compound; space group; method; shear elastic modulus [GPa]
hexagonal Zr₂Sc₉Ti₇Mn₃V₉; #186; ML-r²SCAN; 35